Surrogate-model predictions

Formula; System; Method; Remark; Result
wurtzite AlN; Ca on Al's site next to interstitial N; ML-estimated HSE06; shallow levels aren't counted; charge transition level (+1/0) below the conduction band minimum 4.38 eV
Hf0.5Zr0.5O2 in hafnia's polar orthorhombic form, with Hf and Zr in alternate (001) planes; Sc on Hf's site next to Y on Zr's site; estimated HSE06; shallow levels aren't counted; depth of the +2/+1 level below the CBM 5.18 eV